compound & space group & case & functional & remark & result \\
\hline
(001)-oriented NiSiO$_{4}$ surface & P$\bar{1}$ & from the bulk band edges & ML-HSE06 & - & E$_{vac}$ − E$_{VBM}$ 9.01 eV \\
V$_{3}$CaSr$_{4}$O$_{12}$ & I4/mmm & - & ML-r²SCAN+U & - & m$_{e}$* 1.22 mₑ \\
Cu$_{3}$YPb$_{2}$Ba$_{2}$S$_{8}$ & P222$_{1}$ & - & ML-r2SCAN & - & m$_{e}$* 0.60 mₑ \\
B$_{5}$H$_{6}$Br$_{2}$S$_{5}$ & P$\bar{1}$ & - & ML-r²SCAN+rVV10 & - & predicted E$_{g}$ 3.21 eV \\
copper tungsten selenide & P$\bar{4}$2m & - & ML-r²SCAN and r²SCAN+rVV10 & - & ion-clamped dielectric constant 6.84 \\
glassy SbTeS (atomic ratio Sb:Te:S = 23:65:12) & - & - & ML-r²SCAN+rVV10 & a learned potential made the glass & density 5.57 g/cc \\
LaHfSbO6 & P312 & - & ML-HSE06 & - & static relative permittivity 16.5 \\
GaLi$_{2}$BTe$_{4}$ & I$\bar{4}$ & - & an ML model of a calculation of effective masses (r²SCAN on HSE06's structure, without spin-orbit coupling) & - & direction-averaged hole mass 0.50 mₑ \\
(11$\bar{2}$6)-oriented manganese(II) nitride surface & R$\bar{3}$c & - & ML-r2SCAN & - & surface energy per unit area 1.41 J/m^2 \\
monolayer GaTe on Pd(110) & - & - & ML-r²SCAN+rVV10 & - & rigid work of separation 1.57 J/m^2 \\
W$_{7}$HfY$_{7}$GeO$_{32}$ & P1 & - & ML-r²SCAN+U & - & bulk modulus B 155 GPa \\
glassy Zn$_{27.4}$La$_{14.3}$Ti$_{3.1}$O$_{55.2}$ & - & - & ML-r²SCAN+rVV10 & a learned potential made the glass & Young's modulus of elasticity 82 GPa \\
La2Sn5 on c-BN(110) & - & - & ML-r2SCAN & - & interface energy E$_{int}$ 2.94 J/m^2 \\
Bi$_{2}$PaCs$_{5}$I$_{6}$Cl$_{9}$ & P$\bar{1}$ & Bi and Cs on each other's sites, charge: 0 & ML-r²SCAN+rVV10 & - & close anti-site pair energy 1.33 eV \\
In$_{4}$Ca$_{3}$O$_{9}$ & C2/m & - & ML-HSE06 & - & predicted E$_{g}$ 3.53 eV \\
Pb(110) [Fm$\bar{3}$m] on top of Bi$_{2}$S$_{3}$(100) [Pnma] & - & - & ML-r²SCAN+rVV10 with HSE06 band edges & this method failed a lab check & barrier height Φ$_{Bn}$ -0.25 eV \\